Estimated by a model fitted to DFT

zinc-blende InP, As on In's site next to As on In's site by estimated HSE06 => binding energy of the complex formed via As_In(0) + As_In(0) → As_In–As_In(0) 0.36 eV
periclase (MgO), arsenic at a magnesium site next to a sulfur atom occupying an oxygen site by surrogate HSE06 (remark: shallow levels aren't counted) => distance of the -1/-2 level below the conduction band 0.07 eV
MoS2 in P63/mmc, W interstitial in charge state +1, bulk 2H by ML-estimated HSE06 => migration barrier 1.32 eV
zinc-blende SiGe, 1NN complex of the Be_Ge substitutional defect with the Al_Ge substitutional defect, an ordered alloy by ML-predicted HSE06 => neutral-state association energy -0.01 eV
α-Al2O3, Fe_Al-Se_O complex by surrogate HSE06 => charge-conserving binding energy for Fe_Al(0) + Se_O(0) → Fe_Al–Se_O(0) 0.62 eV
tungstenite (tungsten disulfide) in P63/mmc, complex formed by a vanadium interstitial and a H interstitial by surrogate hybrid DFT (HSE06) => pairing energy for Fermi level in the middle of the gap (> 0 is attractive) 1.28 eV
GaP in F-43m, interstitial Ge diffusion, zinc-blende, charge 0 by ML-r2SCAN => migration barrier 0.8 eV
zinc-blende AlAs, Fe on Al's site next to O on As's site by ML-estimated HSE06 => charge-conserving binding energy for Fe_Al(0) + O_As(+1) → Fe_Al–O_As(+1) 0.49 eV